Estimates for ideal, clean interfaces

At the ML-estimated r2SCAN+rVV10 level, R-3m Ba3Nb2O8(0001) on R-3m RbTmO2(0001) shows a work of separation W_sep of 0.8 J m⁻².
At the ML-estimated r2SCAN+rVV10 level, the TaN(10-10) [P-6m2]/CuFeO2(01-12) interface (remark: this method failed a lab check: work of separation) shows a work of separation W_sep of 2.4 J m⁻².
At the ML-estimated r2SCAN+rVV10 level, the Ni2Ge(101)/Co2Si(101) interface shows a work of separation W_sep of 5.2 J m⁻².
At the ML-estimated r2SCAN+rVV10 level, the SnSe(100) [Pnma]/KLaTe2(01-12) interface shows a work of separation W_sep of 0.3 J m⁻².
At the ML-estimated r2SCAN+rVV10 level, the YIr2(110)/Pt2Si(101) interface shows a work of separation W_sep of 3.8 J m⁻².
According to ML-estimated r2SCAN+rVV10, the HfN(100)/NbSe3(10-1) interface has a work of separation W_sep of 1.3 J m⁻².
At the ML-estimated r2SCAN+rVV10 level, the PdSb2(100)/LaBi(100) interface shows a work of separation W_sep of 1.1 J m⁻².
At the ML-estimated r2SCAN+rVV10 level, R-3m MoB2(10-11) on P63/mmc Ti(10-10) shows a work of separation W_sep of 6.1 J m⁻².
At the ML-estimated r2SCAN+rVV10 level, the AgAlTe2(110)/Sr2NBr(10-14) interface shows a work of separation W_sep of 0.7 J m⁻².
According to ML-estimated r2SCAN+rVV10, the Nd2O2Se(0001)/Sc2O2S(0001) interface has a work of separation W_sep of 1.2 J m⁻².
According to ML-estimated r2SCAN+rVV10, the TaMoN(001)/Ti5Si4(001) interface has a work of separation W_sep of 2.3 J m⁻².
According to ML-estimated r2SCAN+rVV10, the hexagonal C(0001)/NbO(110) interface has a work of separation W_sep of 0.5 J m⁻².
At the ML-estimated r2SCAN+rVV10 level, the Pd2Si(10-10)/Co2MnSn(111) interface shows a work of separation W_sep of 4 J m⁻².
At the ML-estimated r2SCAN+rVV10 level, the Ni3P(110)/Ni3Sn4(100) interface shows a work of separation W_sep of 2.8 J m⁻².
According to ML-estimated r2SCAN+rVV10, the Ag2F(01-11)/TiTc(100) interface has a work of separation W_sep of 3 J m⁻².
At the ML-estimated r2SCAN+rVV10 level, the TeO2(110)/ThO2(111) interface shows a work of separation W_sep of 0.6 J m⁻².
At the ML-estimated r2SCAN+rVV10 level, the TiO2(101) [I4_1/amd]/CsBr(110) interface shows a work of separation W_sep of 0.4 J m⁻².
According to ML-estimated r2SCAN+rVV10, Pnnm NiSb2(101) on Fm-3m BaO(100) (remark: this method failed a lab check: work of separation) has a work of separation W_sep of 0.5 J m⁻².
At the ML-estimated r2SCAN+rVV10 level, the HfRu(100)/Ba2PdF6(100) interface (remark: this method failed a lab check: work of separation) shows a work of separation W_sep of 1.8 J m⁻².
According to ML-estimated r2SCAN+rVV10, a film of Ba(110) on TiSi2(111) (C49 type) (remark: this method has passed no lab check, and failed one on pairs that react) has a work of separation W_sep of 1.9 J m⁻².
According to ML-estimated r2SCAN+rVV10, the Nb3Se4(10-10)/AlB2-type YSi2(11-20) interface has a work of separation W_sep of 1.3 J m⁻².
According to ML-estimated r2SCAN+rVV10, the LuRh2(110)/Cs2PtC2(10-10) interface (remark: this method failed a lab check: work of separation) has a work of separation W_sep of 0.8 J m⁻².
According to ML-estimated r2SCAN+rVV10, Pnnm OsSb2(110) on Fd-3m ZnAl2O4(110) has a work of separation W_sep of 0.9 J m⁻².
At the ML-estimated r2SCAN+rVV10 level, the TaNi2(001)/Pb3O4(100) interface (remark: this method failed a lab check: work of separation) shows a work of separation W_sep of 2.8 J m⁻².